indium silicon oxide glass (Si/(In+Si) = 0.41) | ML-r2SCAN+rVV10 (remark: a learned potential made the glass) | energy of formation ΔEf: -2.30 eV/atom
pyrochlore Gd2Mn2O7, (100) surface plane | ML-r2SCAN+U | surface energy: 1.78 J m⁻²